# Predictions of a model fitted to DFT for known or invented materials (not first-principles results)

| Crystal | Functional | Remark | Young modulus [GPa] |
|---|---|---|---|
| amorphous (In2O3)0.429(HfO2)0.571 | ML-r2SCAN+rVV10 | a learned potential made the glass | 120 |
| amorphous As15Sb29Se56 (at.%) | ML-r2SCAN+rVV10 | a learned potential made the glass | 18.3 |